formula, space group, system, method, remark, result
EuMnOSe, P63mc, -, ML-r2SCAN, -, effective hole mass 35 m_e
La2InNbO7 (lanthanum indium niobium oxide), C2/c, -, ML-r2SCAN, without LO-TO splitting, highest Γ-point phonon frequency 782 cm⁻¹
RhSb, P63/mmc, (10-10) surface, ML-RPBE, -, N adsorption energy (RPBE) 1.85 eV
La2TaS4(PS4), P21, -, ML-HSE06, -, estimated Eg 2.37 eV
SrAg2SiS4, I222, "neutral S vacancy, S-rich", ML-r2SCAN+rVV10, -, defect formation energy 2.33 eV
Mn2Al10Cl9F27, P-1, -, ML-r2SCAN, -, incompressibility 44.2 GPa
(110) K3La(PO4)2 surface, P21/m, -, ML-r2SCAN, -, surface formation energy 0.50 J/m2
TaBO4 (110) covered by Ti3AlC2 (0001), -, -, ML-r2SCAN+rVV10 with HSE06 band edges, this method failed a lab check, Schottky barrier to the conduction band 0.93 eV
SrTl2Si2H6F6, Fm-3m, -, ML-r2SCAN, -, effective hole mass 1.26 m_e
amorphous Ta0.71Al0.29O2.21, -, -, ML-r2SCAN, a learned potential made the glass, static dielectric constant 14.2
amorphous Zr0.88Ta0.12O2.06, -, -, ML-r2SCAN+rVV10, a learned potential made the glass, energy of formation -3.58 eV/atom
amorphous Al0.17As0.3Sb0.27Te0.26, -, -, ML-r2SCAN with HSE06's shift, a learned potential made the glass; this method failed a lab check, estimated E_Tauc 0.67 eV